O7P2Si2 has an ML-estimated optical dielectric constant that is 2.51.
In2NiF8 has an ML-estimated optical dielectric constant that is 2.49.
NdAuO3 has an ML-estimated optical dielectric constant that is 4.76.